# A fitted model's guesses for materials that may not exist (not first-principles results)

With ML-r2SCAN+U, we obtain for rhombohedral Ti2Ge(PO4)3 in R-3c, No. 167 an elastic constant (C11) of 218 GPa.